Estimates, from a fitted model

Columns: ML-estimated melting point [kelvin]; ML-estimated average atomic volume [Å³]; ML-estimated Young modulus [GPa]; ML-estimated highest Raman-active frequency [THz]; ML-estimated modulus of compression [GPa]
Cs₃In₁₂Zr₃Cu₃S₂₃ | 1289 24.7 53 11.2 40.0
HfP | 2583 17.66 210 10.7 157
SrMgCl₄ (#36) | 915 25.7 33 9.46 31.7
Cs₅Hg₇ | 476 40.7 12 3.67 11.3
Au₈Ni | 1195 16.26 90 4.96 171
As₂Cs₂Se₆Sn | 774 32.1 24 8.22 17.5
Nb0.94Hf0.06C0.93 | 3602 11.26 470 18.4 294
IF₃ | 355 17.30 23 18.0 13.5
SiMo2 | 2438 14.34 330 13.6 245
Eu₅Si₄ (#62) | 1434 27.2 71 8.96 45.4
Tl₃AsO₄ | 821 20.0 21 22.7 20.0
SrCdSnSe₄ | 1173 29.1 42 7.38 31.8